Surrogate-model predictions

1. theta-Al2O3, Al-site Ti complexed with Al-site Si: estimated HSE06 hybrid DFT pair binding energy (neutral defects, energy cost of separating the pair) 1.2 eV
2. monoclinic HfO2 (space group P21/c), La on Hf's site next to Si on O's site: ML-HSE06 hybrid DFT pair binding energy ((La_Hf-Si_O)[-2] from La_Hf[-1] + Si_O[-1], energy cost of separating the pair) 0.24 eV
3. 4H-SiC, interstitial Cu atom complexed with a Si-on-C antisite: ML-predicted HSE06 hybrid DFT pair binding energy ((Si_C-Cu_i)[0] from Si_C[0] + Cu_i[0], energy cost of separating the pair) 0.53 eV
4. ceria (CeO2) (space group Fm-3m), interstitial Ni atom complexed with O-site Cl: surrogate HSE06 hybrid DFT pair binding energy ((Cl_O-Ni_i)[+5] from Cl_O[+1] + Ni_i[+4], energy cost of separating the pair) -0.09 eV
5. diamond cubic Si (space group Fd-3m), interstitial Na atom complexed with Be on a lattice site: ML-estimated HSE06 hybrid DFT pair binding energy ((Be_Si-Na_i)[-1] from Be_Si[-2] + Na_i[+1], energy cost of separating the pair) 0.95 eV
6. rutile SnO2 (space group P42/mnm), O-site Te complexed with Sn-site Ge: ML-HSE06 hybrid DFT pair binding energy ((Ge_Sn-Te_O)[+2] from Ge_Sn[0] + Te_O[+2], energy cost of separating the pair) 0.83 eV
7. beta-Si3N4 (space group P63/m), interstitial H atom complexed with Si-site Y: surrogate HSE06 hybrid DFT pair binding energy (neutral defects, energy cost of separating the pair) 4.61 eV
8. zinc blende GaAs (space group F-43m), interstitial N atom complexed with an interstitial Cr atom: ML-predicted HSE06 hybrid DFT pair binding energy ((Cr_i-N_i)[+1] from Cr_i[+1] + N_i[0], energy cost of separating the pair) 1.26 eV
9. α-quartz SiO2 (space group P3221), interstitial Be atom complexed with Si-site Sb: ML-predicted HSE06 hybrid DFT pair binding energy (Fermi level at the valence band maximum, energy cost of separating the pair) -1.9 eV
10. hexagonal GaN, interstitial Cu atom complexed with Ga-site In: ML-estimated HSE06 hybrid DFT pair binding energy (neutral defects, energy cost of separating the pair) 0.1 eV
11. 2H-WS2 (space group P63/mmc), interstitial Li atom complexed with W-site C: ML-HSE06 hybrid DFT pair binding energy (Fermi level at the conduction band minimum, energy cost of separating the pair) 1.62 eV
12. Ga1 In1 O4 Zn1 (space group P2/m), interstitial Fe atom complexed with In-site Re, an ordered alloy: ML-predicted HSE06 hybrid DFT pair binding energy (Fermi level in the middle of the gap, energy cost of separating the pair) -0.88 eV
13. zinc blende GaSb, interstitial Na atom complexed with a Ga vacancy: estimated HSE06 hybrid DFT pair binding energy ((V_Ga-Na_i)[-1] from V_Ga[-2] + Na_i[+1], energy cost of separating the pair) 0.75 eV
14. wurtzite AlN (space group P63mc), Hf on Al's site next to interstitial K: ML-estimated HSE06 hybrid DFT pair binding energy ((Hf_Al-K_i)[-1] from Hf_Al[0] + K_i[-1], energy cost of separating the pair) 1.51 eV
15. α-Ge, interstitial C atom complexed with C on a lattice site: surrogate HSE06 hybrid DFT pair binding energy ((C_Ge-C_i)[-1] from C_Ge[0] + C_i[-1], energy cost of separating the pair) 1.43 eV
16. monoclinic ZrO2 (space group P21/c), interstitial O complexed with Zr-site Ga: estimated HSE06 hybrid DFT pair binding energy ((Ga_Zr-O_i)[-1] from Ga_Zr[-1] + O_i[0], energy cost of separating the pair) 0.44 eV
17. wurtzite ZnO (space group P63mc), F on O's site next to interstitial Fe: ML-estimated HSE06 hybrid DFT pair binding energy (Fermi level at the valence band maximum, energy cost of separating the pair) -1.44 eV
18. hexagonal BN, interstitial O atom complexed with B-site Cu: estimated HSE06 hybrid DFT pair binding energy ((Cu_B-O_i)[+1] from Cu_B[+1] + O_i[0], energy cost of separating the pair) 1.47 eV
19. α-CaF2, Ca-site In complexed with Ca-site As: ML-estimated HSE06 hybrid DFT pair binding energy ((As_Ca-In_Ca)[-3] from As_Ca[-2] + In_Ca[-1], energy cost of separating the pair) 0.92 eV
20. zinc blende GaP (space group F-43m), Ga vacancy complexed with Ga-site In: ML-estimated HSE06 hybrid DFT pair binding energy ((In_Ga-V_Ga)[-2] from In_Ga[0] + V_Ga[-2], energy cost of separating the pair) 0.16 eV
21. beta-Ga2O3 (space group C2/m), Ga-site Zn complexed with Ga-site K: ML-HSE06 hybrid DFT pair binding energy (Fermi level in the middle of the gap, energy cost of separating the pair) -0.52 eV
22. rutile TiO2 (space group P42/mnm), interstitial O complexed with an interstitial Cr atom: ML-predicted HSE06 hybrid DFT pair binding energy ((Cr_i-O_i)[+2] from Cr_i[+2] + O_i[0], energy cost of separating the pair) 0.31 eV
23. zinc blende InP, P-site Cl complexed with In-site As: estimated HSE06 hybrid DFT pair binding energy (neutral defects, energy cost of separating the pair) 1.26 eV
24. tetragonal SrTiO3 (space group I4/mcm), Sr vacancy complexed with Sr-site P: ML-estimated HSE06 hybrid DFT pair binding energy ((P_Sr-V_Sr)[-3] from P_Sr[-1] + V_Sr[-2], energy cost of separating the pair) 0.06 eV